Q: What does ML-r2SCAN with HSE06 band edges give for the H interstitial in LuSeO3F in P21/m, no. 11 (in the growth regime where the defect forms most readily) (remark: further charges may be stable)?
A: The formation energy with the Fermi level at midgap is 1.31 eV.

Q: What does ML-r2SCAN+rVV10 give for Ag4TiTe4 in I-42m?
A: The mh* is 0.84 m0.